Surrogate-model predictions

rock-salt MgO, Sn substituting for Mg and the Na-on-Mg substitution on neighbouring sites by ML-HSE06 (remark: shallow levels aren't counted) -> transition level for +1/-1 relative to the VBM 4.94 eV